Machine-learning estimates, not calculations

Crystal & Space group & System & Method & Remark & Result \\
\hline
o-HfO$_{2}$ & Pca2$_{1}$, orthorhombic & $\mathrm{Cr_{i}}$-$\mathrm{Hf_{i}}$ associate & ML-estimated hybrid DFT (HSE06) & shallow levels aren't counted & trap level E$_{t}$ − E$_{v}$ (+1/0) 4.55 eV \\
SiC & F-43m & I migration by the vacancy mechanism, 3C, on C's site, paired with a vacancy of C, charge -2 & ML-estimated DFT (r2SCAN) & - & migration barrier 4.57 eV \\
cubic AlAs & - & $\mathrm{Ga_{Al}}$-$\mathrm{Mn_{Al}}$ associate & ML-hybrid DFT (HSE06) & shallow levels aren't counted & trap level E$_{t}$ − E$_{v}$ (0/-1) 0.93 eV \\
corundum Al$_{2}$O$_{3}$ & - & migration of the chromium interstitial, q=+1 & estimated DFT (r2SCAN) & - & migration barrier 3.2 eV \\
alpha-quartz SiO$_{2}$ & P3$_{2}$21, trigonal & $\mathrm{P_{Si}}$-$\mathrm{Na_{i}}$ associate & estimated hybrid DFT (HSE06) & - & binding energy (positive means attraction) for neutral defects 3.72 eV \\
zinc blende GaAs & F-43m, cubic & $\mathrm{Si_{As}}$-$\mathrm{O_{i}}$ associate & estimated hybrid DFT (HSE06) & - & binding energy (positive means attraction) for $\mathrm{Si_{As}}^{-1}$ + $\mathrm{O_{i}}^{0}$ → ($\mathrm{Si_{As}}$-$\mathrm{O_{i}}$)$^{-1}$ 0.37 eV \\
wurtzite AlN & P6$_{3}$mc, hexagonal & $\mathrm{Zn_{Al}}$-$\mathrm{O_{i}}$ associate & ML-predicted hybrid DFT (HSE06) & shallow levels aren't counted & trap level E$_{t}$ − E$_{v}$ (+1/0) 0.47 eV \\
wurtzite GaN & P63mc & Ta on Ga's site next to Zr on Ga's site & surrogate hybrid DFT (HSE06) & - & binding energy (positive means attraction) for $\mathrm{Ta_{Ga}}^{0}$ + $\mathrm{Zr_{Ga}}^{+1}$ → ($\mathrm{Ta_{Ga}}$-$\mathrm{Zr_{Ga}}$)$^{+1}$ 0.4 eV \\
rhombohedral YOF & - & arsenic–vacancy pair moving on the yttrium sublattice, q=-1 & surrogate DFT (r2SCAN) & - & migration barrier 3.23 eV \\
beta-Ga2O3 & C2/m & Cu on Ga's site next to In on Ga's site & ML-hybrid DFT (HSE06) & shallow levels aren't counted & trap level E$_{t}$ − E$_{v}$ (-1/-2) 2.85 eV \\
cubic ZnSe & - & $\mathrm{Li_{Zn}}$-$\mathrm{Sb_{Zn}}$ associate & ML-predicted hybrid DFT (HSE06) & shallow levels aren't counted & trap level E$_{t}$ − E$_{v}$ (0/-1) 2.28 eV \\
zinc blende SiGe & - & $\mathrm{As_{Ge}}$-$\mathrm{As_{Si}}$ associate, ordered alloy structure & ML-hybrid DFT (HSE06) & - & binding energy (positive means attraction) for $\mathrm{As_{Ge}}^{+1}$ + $\mathrm{As_{Si}}^{+1}$ + 2 e⁻ → ($\mathrm{As_{Ge}}$-$\mathrm{As_{Si}}$)$^{0}$ 0.44 eV \\